# A fitted model's guesses for materials that may not exist (not calculations)

When amorphous Sn0.44P0.13Te0.43 is calculated with ML-DFT-r2SCAN (remark: a learned potential made the glass; the modulus is about 15% above a fully relaxed glass's), the tensile modulus is 26 GPa.